These calculated values have been blurred a little, so none is exact.

Approximate r2SCAN (VASP, relaxed) | wide sample 4 of the Si/amorphous Ti₀.₅₀Si₀.₅₀ junction with Si replaced by Sn at site 22 of the film (coordination shell of 8 Ti and 2 Si) | electron injection barrier shift | about 0.06 eV
At the approximate r2SCAN (VASP, unrelaxed, k points: 4) level, the electron injection barrier shift for Se for Si in plane 4 (site 1, with 1 Ge and 3 Si as neighbours) at a contact of amorphous Ti0.33(Si,Ge)0.67 on Si0.5Ge0.5, sample 4 is -0.47 eV.
The approximate r2SCAN (VASP, relaxed) functional places the electron injection barrier shift for the As-for-Ge substitution at plane 2, site 3 (1 Ge + 3 Si coordination) in a-Ti₀.₅₀(Si,Ge)0.50-on-Si₀.₅Ge₀.₅ contact sample 11 at about -0.69 eV.
The electron injection barrier shift that approximate HSE06 (VASP, unrelaxed) assigns to As_Si at the a-Ti₀.₅₀Si₀.₅₀/Si interface (wide sample 1, layer 2, site 7, nearest neighbors: 2 Ti, 4 Si) is about -0.10 eV.
Question: For the Sb-for-Ge substitution in the amorphous layer of the Ti₀.₅₀(Si,Ge)0.50/Si₀.₅Ge₀.₅ junction (wide sample 6, site 9, local environment: 4 Ti, 1 Ge, 1 Si), what is the electron injection barrier shift in approximate r2SCAN (VASP, relaxed, spin orbit: False)? Answer: about 0.03 eV.
